Estimated by a model fitted to DFT

Formula	Method	Remark	Work of separation [J/m²]
ThN(110)/PbS(110)	ML-estimated r²SCAN+rVV10	this method failed a lab check: work of separation	1.71
YIr2(100)/LaSb(100)	ML-estimated r²SCAN+rVV10	-	2.09
Ir3Ge7(100)/VIr3(100)	ML-estimated r²SCAN+rVV10	-	4.21
ScS(100)/Cu2SnTe3(010)	ML-estimated r²SCAN+rVV10	-	0.61
Nb3S4(10-10)/MgTe2(100)	ML-estimated r²SCAN+rVV10	this method failed a lab check: work of separation	1.23
Th(111)/CoGa3(001)	ML-estimated r²SCAN+rVV10	-	3.14
Pnma TiB(101) on C2/c BiVO4(110)	ML-estimated r²SCAN+rVV10	this method failed a lab check: work of separation	3.66
PdAs2(110)/TaB2(10-11)	ML-estimated r²SCAN+rVV10	-	1.92
Nb(110) on B-ended MgB2(10−14) (aluminium diboride structure)	ML-estimated r²SCAN+rVV10	this method has passed no lab check, and failed one on pairs that react	3.12
P4/mbm Mo3B2(110) on P213 FeSi(110)	ML-estimated r²SCAN+rVV10	this method failed a lab check: work of separation	5.03
P6/mmm VB2(10-11) on P6/mmm HfB2(10-11)	ML-estimated r²SCAN+rVV10	-	3.27
α-W(110)/Re(10-11)	ML-estimated r²SCAN+rVV10	-	6.31
AlGaN2(100) [wurtzite (11-20)]/K2S(110)	ML-estimated r²SCAN+rVV10	-	0.76
Os(10-10)/CaAg(001)	ML-estimated r²SCAN+rVV10	-	2.85
WC(10-10)/Os(10-11)	ML-estimated r²SCAN+rVV10	-	5.56
Pm-3m Sc3InN(100) on Fm-3m NaBr(100)	ML-estimated r²SCAN+rVV10	this method failed a lab check: work of separation	0.46
LiTaO3(11-20)/TiO2(100) [P42/mnm]	ML-estimated r²SCAN+rVV10	-	2.66
I4/m Ba2CaWO6(110) on P3121 BaZnO2(01-12)	ML-estimated r²SCAN+rVV10	-	1.37
AuSn(0001)/IrO2(110)	ML-estimated r²SCAN+rVV10	-	1.88
PbS(100)/Ga4GeO8(20-1)	ML-estimated r²SCAN+rVV10	-	0.4
Ir(111)/WSi2(101)	ML-estimated r²SCAN+rVV10	-	4.83
TiGa3(112)/ZrSi(010)	ML-estimated r²SCAN+rVV10	-	2.94
Pm-3m HoTl(111) on P-3m1 TiSe2(0001)	ML-estimated r²SCAN+rVV10	-	1.69
LaRh2(100)/Ni3C(11-23)	ML-estimated r²SCAN+rVV10	-	3.42
P42/mnm RuO2(100) on Pnma GdGaO3(001)	ML-estimated r²SCAN+rVV10	this method failed a lab check: work of separation	2.85
I4/mmm TaNi2(112) on P-4m2 HgCdTe2(001) [zincblende (100)]	ML-estimated r²SCAN+rVV10	this method failed a lab check: work of separation	1.93
TaTe2(20-1)/LaFeO3(110)	ML-estimated r²SCAN+rVV10	this method failed a lab check: work of separation	0.55
MoSi2(001)/cubic CdS(100)	ML-estimated r²SCAN+rVV10	this method failed a lab check: work of separation	1
TiRe(100)/Zr3Te(100)	ML-estimated r²SCAN+rVV10	-	4.39
CuAl2(101)/PaN(111)	ML-estimated r²SCAN+rVV10	-	3.15
Co2MnGa(111)/Sb2Te2Se(0001)	ML-estimated r²SCAN+rVV10	this method failed a lab check: work of separation	1.78
Pm-3m LaPd3(111) on Pm-3n V3Sn(100)	ML-estimated r²SCAN+rVV10	-	2.94